Machine-learning estimates, not calculations

At the surrogate r²SCAN+rVV10 level, a film of NbIr$_{3}$(100) on Ti$_{2}$C(100) shows a W$_{sep}$ of 4.8 J m-2.
According to surrogate r²SCAN+rVV10, I4/mmm La2BiO2(103) on P6/mmm ScB2(10-11) has a W$_{sep}$ of 1.8 J m-2.